crystal, space group, method, result
BaMgSe2O7, Ama2, ML-r2SCAN meta-GGA, density 4.4 g/cm3
La3In4P2Pt25Au2, Pm, ML-r2SCAN meta-GGA, solar energy absorption of an opaque layer 39 %